These calculated values have been blurred a little, so none is exact

With approximate HSE06, we obtain for C on the N sublattice and the Cd_Ga substitutional defect on neighbouring sites in alpha-GaN a -1/-2 level relative to the VBM of 2.23 eV. Calculations on a vacancy on the C sublattice paired with As on the Si sublattice at nearest-neighbour distance in 4H-SiC with approximate HSE06 yield a transition level for 0/-1 relative to the VBM of 2.24 eV.